# Neural-network predictions for known or invented materials

cubic RuPdGaIn9Cd3Sc (F-43m) by ML-DFT (r2SCAN) -> bare plasma frequency ωpl 3.7 eV
Ba2RhNiAl2 (P4/nmm) by ML-r2SCAN+rVV10 -> bare plasma frequency ωpl 2.7 eV
Mg3Ga2Sn2 (C2/m) by ML-DFT (r2SCAN) -> bare plasma frequency ωpl 5.4 eV
monoclinic Pd2Cu6Ge (C2/m) by ML-DFT (r2SCAN) -> bare plasma frequency ωpl 6.0 eV
tetragonal SnCd2Pr (P4/mmm) by ML-DFT (r2SCAN) -> bare plasma frequency ωpl 5.1 eV
tetragonal MgSiGe4 (I4/mcm) by ML-DFT (r2SCAN) -> bare plasma frequency ωpl 3.1 eV
hexagonal Rh7In3Ti3Sc6Hf3 (P-6m2) by ML-DFT (r2SCAN) -> bare plasma frequency ωpl 2.0 eV
orthorhombic W2FeO6 (Ibam) by ML-DFT (r2SCAN) -> bare plasma frequency ωpl 1.6 eV
triclinic Pt3Pd3MoV19Ta (P1) by ML-DFT (r2SCAN) -> bare plasma frequency ωpl 1.9 eV
trigonal Ni2Cu4Sc15 (P-3m1) by ML-DFT (r2SCAN) -> bare plasma frequency ωpl 1.5 eV
tetragonal Ag4SrO2 (P4_2/mnm) by ML-DFT (r2SCAN) -> bare plasma frequency ωpl 3.1 eV
monoclinic Ti3Mn2N5 (C2/m) by ML-DFT (r2SCAN) -> bare plasma frequency ωpl 3.0 eV
Ca8Y2Se (P4/nmm) by ML-DFT (r2SCAN) -> bare plasma frequency ωpl 1.9 eV
CaAu7Si2 (I4/mmm) by ML-DFT (r2SCAN) -> bare plasma frequency ωpl 5.7 eV
ScTi2IrPt4 (I4/mmm) by ML-DFT (r2SCAN) -> bare plasma frequency ωpl 3.9 eV
tetragonal Pt4Pd2Ba2P (I4/mmm) by ML-DFT (r2SCAN) -> bare plasma frequency ωpl 3.5 eV